Within ML-r²SCAN, La4PtMg3 in Pmm2 is found to have an interband ε2 (1 eV) of 38.6.
ZnGeMo4Rh6 in Pm was studied in ML-r²SCAN, where its interband ε2 (1 eV) equals 46.2.
Within ML-r²SCAN, CaCuGa2Zn in I-4m2 is found to have an interband ε2 (1 eV) of 16.6.
Within ML-r²SCAN, SrCa2Al9 in R-3m is found to have an interband ε2 (1 eV) of 54.7.
Within ML-r²SCAN, Mg3Ge4Bi4PdRu15 in P1 is found to have an interband ε2 (1 eV) of 38.4.
SrAg4 in I4/mmm was studied in ML-r²SCAN, where its interband ε2 (1 eV) equals 26.1.
Lu3AgSnRu in C2 was studied in ML-r²SCAN, where its interband ε2 (1 eV) equals 32.0.
Within ML-r²SCAN, CaPb4P5 in P4/mmm is found to have an interband ε2 (1 eV) of 10.6.
Within ML-r²SCAN, RhCu6Bi in P4/mmm is found to have an interband ε2 (1 eV) of 41.6.
Y2Zn6Cu3 in P-62m was studied in ML-r²SCAN, where its interband ε2 (1 eV) equals 49.4.
Within ML-r²SCAN, Sc4Mn3Ni in P4/mmm is found to have an interband ε2 (1 eV) of 25.0.
Within ML-r²SCAN, Tm3As2S3 in I4/mmm is found to have an interband ε2 (1 eV) of 2.80.
TiOCo6 in P-6m2 was studied in ML-r²SCAN, where its interband ε2 (1 eV) equals 41.5.
Within ML-r²SCAN, Sc3NiAg in Fmmm is found to have an interband ε2 (1 eV) of 35.5.
PaVAsN3 in Pm was studied in ML-r²SCAN, where its interband ε2 (1 eV) equals 12.3.
HfZrPd2Li2Sc2 in Cm was studied in ML-r²SCAN, where its interband ε2 (1 eV) equals 35.9.
Within ML-r²SCAN, BaZr2N2 in Fddd is found to have an interband ε2 (1 eV) of 22.1.
Zn5Ag in Cmmm was studied in ML-r²SCAN, where its interband ε2 (1 eV) equals 33.3.
Within ML-r²SCAN, Ti3Mo2Ge3 in Amm2 is found to have an interband ε2 (1 eV) of 38.1.
Ca2Al22Ni3Ir9 in P4/mmm was studied in ML-r²SCAN, where its interband ε2 (1 eV) equals 31.2.
Ba2SrAl15Co2Cu4 in Immm was studied in ML-r²SCAN, where its interband ε2 (1 eV) equals 29.1.
Within ML-r²SCAN, Ni7Pt in Fm-3m is found to have an interband ε2 (1 eV) of 35.0.
Within ML-r²SCAN+rVV10, ZnSi2Sn4Sb2 in P63/mmc is found to have an interband ε2 (1 eV) of 38.7.
Within ML-r²SCAN, Co3Ni3Cu in P2/m is found to have an interband ε2 (1 eV) of 36.1.
Within ML-r²SCAN, Mn5Nb16RuPt7Rh35 in F-43m is found to have an interband ε2 (1 eV) of 50.1.
Nb5RhAl6 in Cmmm was studied in ML-r²SCAN, where its interband ε2 (1 eV) equals 41.7.
Pa3Ni8Al in R3m was studied in ML-r²SCAN, where its interband ε2 (1 eV) equals 46.7.
Within ML-r²SCAN, Ti3NiPdIrGa3 in P-6 is found to have an interband ε2 (1 eV) of 36.0.
Ce2Ni5Ga5 in Pmmm was studied in ML-r²SCAN, where its interband ε2 (1 eV) equals 33.7.
Within ML-r²SCAN, ScPdZn2 in I4/mmm is found to have an interband ε2 (1 eV) of 23.8.
Within ML-r²SCAN, MgTa3Be13V in Fm-3c is found to have an interband ε2 (1 eV) of 43.7.
Within ML-r²SCAN, Ba4Pa3VO12 in Im-3m is found to have an interband ε2 (1 eV) of 0.58.